Estimated by a model fitted to DFT

Compound, Space group, Case, Functional, Remark, Result
bulk hexagonal BN, -, Mg-on-B substitution and In on the B sublattice on neighbouring sites, ML-estimated HSE06, shallow levels aren't counted, transition level above valence band (0/-1) 2.46 eV
α-Al2O3, -, nearest-neighbour configuration of the Cu_i defect and one O atom in an interstitial position, ML-HSE06, shallow levels aren't counted, +1/0 ionization level above the VBM 3.74 eV
monoclinic ZrO2, P21/c, one Mo atom in place of a host Zr atom directly beside Ta on the Zr sublattice, ML-estimated HSE06, shallow levels aren't counted, ε(+1/0) − E_V 4.29 eV
β-Ga2O3, C2/m, F_i defect and Mo on the Ga sublattice on neighbouring sites, ML-predicted HSE06, shallow levels aren't counted, transition level above valence band (+2/+1) 1.43 eV